Machine-learning estimates, not calculations

Within ML-HSE, a Cl_{i}-C_{O} pair in β-gallium(III) oxide [C2/m] is found to have an E_bind ((C_{O}–Cl_{i})[0] formed from C_{O}[0] + Cl_{i}[0], positive = bound) of 1.01 eV.